{"formula": "K₈HI₄Cl₃", "sg": "#166", "xc": "ML-r2SCAN+rVV10", "formation enthalpy [eV per atom]": -1.7}
{"formula": "PdAuTl₃", "sg": "#156", "xc": "ML-r2SCAN+rVV10", "formation enthalpy [eV per atom]": -0.1}
{"formula": "Be₂TeSe", "sg": "#115", "xc": "ML-DFT-r2SCAN", "formation enthalpy [eV per atom]": -0.7}
{"formula": "IrPt3Sb8", "sg": "R-3", "xc": "ML-DFT-r2SCAN", "formation enthalpy [eV per atom]": -0.5}
{"formula": "AlCr₃GaO₁₂", "sg": "#14", "xc": "ML-DFT-r2SCAN", "formation enthalpy [eV per atom]": -2.0}
{"formula": "Cu₂AlF₆", "sg": "#58", "xc": "ML-DFT-r2SCAN", "formation enthalpy [eV per atom]": -2.5}
{"formula": "Mg₂Fe₂O₅", "sg": "#63", "xc": "ML-DFT-r2SCAN", "formation enthalpy [eV per atom]": -2.2}
{"formula": "Y₅CBi₅", "sg": "#12", "xc": "ML-r2SCAN+rVV10", "formation enthalpy [eV per atom]": -0.8}
{"formula": "CuCr₄Se₈", "sg": "#216", "xc": "ML-DFT-r2SCAN", "formation enthalpy [eV per atom]": -0.7}
{"formula": "Ti₄CuAl₁₁", "sg": "#148", "xc": "ML-DFT-r2SCAN", "formation enthalpy [eV per atom]": -0.4}
{"formula": "CsAgUTe₃", "sg": "#63", "xc": "ML-r2SCAN+rVV10", "formation enthalpy [eV per atom]": -1.0}
{"formula": "CaY₅Sn₆", "sg": "#65", "xc": "ML-DFT-r2SCAN", "formation enthalpy [eV per atom]": -0.8}